Estimated by a model fitted to DFT

formula & theory & remark & result \\
\hline
tetragonal CoSn₂(100) covered by tetragonal TaP(101) & ML-estimated r2SCAN+rVV10 & - & work of separation (WoS) 1.9 J/m2 \\
cubic AlP(110) covered by tetragonal NiF₂(100) & ML-estimated r2SCAN+rVV10 & - & work of separation (WoS) 1.1 J/m2 \\
Fm-3m Cu(111) on F-43m ScNiBi(110) & ML-estimated r2SCAN+rVV10 & this method failed a lab check: work of separation & work of separation (WoS) 2.3 J/m2 \\
hexagonal NbB₂(10-11) covered by rock-salt InTe(110) & ML-estimated r2SCAN+rVV10 & - & work of separation (WoS) 1.4 J/m2 \\
tetragonal TaO₂(110) covered by hexagonal Ru(0001) & ML-estimated r2SCAN+rVV10 & - & work of separation (WoS) 2.2 J/m2 \\
I4/mcm W5Si3(101) on Pnnm FeSe2(010) & ML-estimated r2SCAN+rVV10 & this method failed a lab check: work of separation & work of separation (WoS) 2.2 J/m2 \\
hexagonal WN(10-10) covered by hexagonal PtSn(10-11) & ML-estimated r2SCAN+rVV10 & - & work of separation (WoS) 1.4 J/m2 \\
TaB(111)/Pt(111) interface & ML-estimated r2SCAN+rVV10 & this method has passed no lab check, and failed one on pairs that react & interfacial cleavage energy 5 J/m2 \\